Rough figures, taken from calculations and perturbed at random

ZnS (F-43m), vacancy-mediated Al_Zn (V_Zn partner) in charge state -1, zinc-blende
functional: approximate r2SCAN
diffusion barrier (in all three dimensions): 1.67 eV

InGaZnO4 (P2/m), diffusing W interstitials in charge state +6, ordered crystalline
functional: approximate r2SCAN
remark: In r2SCAN a form with the displaced host atom further from the guest, or the host further rearranged, lies up to 2.0 eV below the lowest compact form
kinetic barrier to long-range diffusion (along [0 1 0]): 1.59 eV

rutile SnO2, vacancy-assisted Ga on Sn sites (with V_Sn), q = -5
functional: approximate r2SCAN
remark: r2SCAN's barrier changed by -0.32 eV from the smaller supercell to the larger, so it may not be converged in the cell's size; The guest and the vacancy have formal charges of one sign, so they may repel, and be kept together only by the definition
activation energy for migration (along [0 0 1]): 2.1 eV

LiTaO3 (R3c), F migration by the interstitial mechanism, rhombohedral, charge +1
functional: approximate r2SCAN
remark: The r2SCAN search in 80 sites also met a path whose top is at only about 2.2 eV; At the highest saddle the closed shell isn't the lowest electronic state
kinetic barrier to long-range diffusion (in all three dimensions): 2.24 eV

Ni, Cr substituting Ni and migrating via a Ni vacancy, fcc
functional: approximate r2SCAN
hopping barrier for long-range diffusion (in all three dimensions): 1.06 eV

GaAs, +1 state of the Au interstitial, zinc-blende
functional: approximate r2SCAN
energy barrier for diffusion (excluding formation) (in all three dimensions): 0.34 eV

Ti (P63/mmc), vanadium migration by the vacancy mechanism, hcp, on Ti's site, paired with a vacancy of Ti
functional: approximate DFT-r2SCAN
remark: The search reached its limit of time before it had tried every likely hop, so a lower path is likelier than usual
migration energy (Em) for three-dimensional transport: 0.7 eV

YOF, +1 state of Ga_i, rhombohedral
functional: approximate HSE06
diffusion barrier (within the (0 0 1) plane): 1.51 eV

fcc Ir, In on Ir moving with a neighbouring V_Ir
functional: approximate r2SCAN
diffusion barrier (in all three dimensions): 2.8 eV

In2O3 (Ia-3), diffusing Ge interstitials [+2], bixbyite
functional: approximate r2SCAN
activation energy for migration (in all three dimensions): 0.96 eV

ZnO, Mo_int^+3, wurtzite, unpaired electrons: 3
functional: approximate HSE06
remark: In r2SCAN a form with the displaced host atom further from the guest, or the host further rearranged, lies up to 0.2 eV below the lowest compact form
long-range migration barrier (within the (0 0 1) plane): 1.22 eV

ZnTe (F-43m), Ge migration by the interstitial mechanism, zinc-blende, charge +2
functional: approximate r2SCAN
migration barrier (in all three dimensions): 1.69 eV

tetragonal SrTiO3, interstitial Sb in the +3 charge state
functional: approximate HSE06
remark: At the highest saddle the closed shell isn't the lowest electronic state
long-range migration barrier (in all three dimensions): 1.78 eV

SiGe, W_i, q = 0, ordered zinc-blende
functional: approximate r2SCAN
remark: At the highest saddle the closed shell isn't the lowest electronic state; If the spin changes on the way, to 2 unpaired electrons, the barrier in r2SCAN could be as low as 2.16 eV; If the spin changes on the way, to 2 unpaired electrons, the barrier in HSE06 could be as low as 2.18 eV; If the spin changes on the way, to 4 unpaired electrons, the barrier in r2SCAN in the smaller cell could be as low as 2.20 eV
diffusion barrier (in all three dimensions): 2.62 eV

Si3N4, diffusing He interstitials, q = 0, β-phase
functional: approximate r2SCAN
migration barrier (along [0 0 1]): 0.24 eV

TiO2 (P42/mnm), Ag interstitial [+1], rutile
functional: approximate r2SCAN
rate-limiting migration barrier (along [0 0 1]): 0.34 eV

bulk 2H-WSe2, Br_int carrying total charge -1
functional: approximate HSE06
remark: r2SCAN's barrier changed by -0.36 eV from the smaller supercell to the larger, so it may not be converged in the cell's size
rate-limiting migration barrier (within the (0 0 1) plane): 2.11 eV

hafnon, HfSiO4, F substituting O and migrating via a O vacancy carrying total charge +1
functional: approximate r2SCAN
hopping barrier for long-range diffusion (in all three dimensions): 4.59 eV